Compound, Space group, Theory, R2SCAN gap with the coupling [eV]
KPdGaO4, Imma, ML-r²SCAN+SOC, 1.64
SnSiSe4, I-4, ML-r²SCAN+SOC, 1.68
C8H16TiInO, Pm, ML-r²SCAN+SOC, 2.34
BaZnAsO, P-3m1, ML-r²SCAN+SOC, 0.08